Estimates from a network trained on simulations for known or invented materials:

A bismuth antisite on the arsenic site (Bi_As) in AsBiTe3 [No. 62] was studied in ML-HSE06 (remark: further charges may be stable), where its transition level above valence band (+1/0) equals 0.1 eV. Within ML-r2SCAN with HSE06 band edges, a phosphorus vacancy (V_P) in CdSiP2 (cadmium silicon phosphide) [No. 122] (remark: further charges may be stable) is found to have a transition level above valence band (+1/0) of 0.8 eV. A cadmium-for-indium substitution (Cd_In) in InTaO4 (indium tantalate) [No. 13] was studied in ML-DD-RSH-CAM (remark: further charges may be stable), where its transition level above valence band (+1/0) equals 1.2 eV. Within ML-HSE06, a beryllium-for-boron substitution (Be_B) in B3O6Tm [No. 2] (remark: further charges may be stable; 4f levels left out) is found to have a transition level above valence band (+1/0) of 0.4 eV. Within ML-DD-RSH-CAM, Ni on Cu's site in CuBeGaSe3 [Cm] (remark: further charges may be stable) is found to have a transition level above valence band (+1/0) of 1.3 eV. Within ML-HSE06, Fe on Cd's site in Hg3CdS4 [Pmn21] (remark: further charges may be stable) is found to have a transition level above valence band (+1/0) of 0.5 eV. Within ML-r2SCAN+rVV10 with HSE06 band edges, a phosphorus vacancy (V_P) in CuP10 [No. 2] (remark: further charges may be stable) is found to have a transition level above valence band (+1/0) of 0.2 eV. Within ML-r2SCAN with HSE06 band edges, a tellurium vacancy (V_Te) in BaCaO7Te2 [No. 40] (remark: further charges may be stable) is found to have a transition level above valence band (+1/0) of 1.6 eV. Within ML-r2SCAN+rVV10 with HSE06 band edges, an antimony-for-tin substitution (Sb_Sn) in ordered CdSn0.5Si0.5As2 [No. 82] (remark: further charges may be stable) is found to have a transition level above valence band (+1/0) of 0.9 eV. Within ML-DD-RSH-CAM, an oxygen vacancy (V_O) in Gd2Hf2O7 (gadolinium hafnate) [No. 227] (remark: further charges may be stable) is found to have a transition level above valence band (+1/0) of 5.0 eV. Within ML-HSE06, an arsenic-for-germanium substitution (As_Ge) in ordered Sr0.5Ca1.5Ge [No. 26] (remark: further charges may be stable) is found to have a transition level above valence band (+1/0) of 0.8 eV. Within ML-DD-RSH-CAM, Hf on Dy's site in Dy12Hf2TiO24 [C2] (remark: further charges may be stable; 4f levels left out) is found to have a transition level above valence band (+1/0) of 5.0 eV. Cr on Ga's site in GaAs [F-43m] was studied in ML-r2SCAN with HSE06 band edges (remark: further charges may be stable), where its transition level above valence band (+1/0) equals 0.3 eV. Within ML-r2SCAN with HSE06 band edges, a lithium-for-calcium substitution (Li_Ca) in orthorhombic CaMoO3 (remark: further charges may be stable) is found to have a transition level above valence band (+1/0) of 0.4 eV. Zn vacancy in Be2ZnTeAs4 [I-4] was studied in ML-HSE06 (remark: further charges may be stable), where its transition level above valence band (+1/0) equals 0.1 eV. Within ML-r2SCAN with HSE06 band edges, O vacancy in CaP2O6 [C2/c] (remark: further charges may be stable) is found to have a transition level above valence band (+1/0) of 2.2 eV. Within ML-DD-RSH-CAM, Er on Ca's site in Ag2CaSnS4 [I-4] (remark: further charges may be stable; 4f levels left out) is found to have a transition level above valence band (+1/0) of 2.5 eV. A potassium-for-barium substitution (K_Ba) in norsethite barium magnesium carbonate [No. 167] was studied in ML-r2SCAN with HSE06 band edges (remark: further charges may be stable), where its transition level above valence band (+1/0) equals 0.6 eV. Within ML-r2SCAN with HSE06 band edges, a tin vacancy (V_Sn) in BaGaHSn [No. 156] (remark: further charges may be stable) is found to have a transition level above valence band (+1/0) of 0.1 eV. A phosphorus vacancy (V_P) in GeP (germanium phosphide) [No. 36] was studied in ML-DD-RSH-CAM (remark: further charges may be stable), where its transition level above valence band (+1/0) equals 0.2 eV. A fluorine antisite on the cadmium site (F_Cd) in Ca2CdF8Sr [No. 47] was studied in ML-r2SCAN with HSE06 band edges (remark: further charges may be stable), where its transition level above valence band (+1/0) equals 1.0 eV. Within ML-r2SCAN with HSE06 band edges, a fluorine-for-oxygen substitution (F_O) in Ca2Nb2O7 (calcium pyroniobate) [No. 9] (remark: further charges may be stable) is found to have a transition level above valence band (+1/0) of 3.9 eV. Te on Sb's site in MgTa2Ir3Sb3 [Cc] was studied in ML-r2SCAN with HSE06 band edges (remark: further charges may be stable), where its transition level above valence band (+1/0) equals 1.4 eV. A fluorine-for-oxygen substitution (F_O) in Li14O14Pb3Rb2 [No. 71] was studied in ML-HSE06 (remark: further charges may be stable), where its transition level above valence band (+1/0) equals 2.9 eV.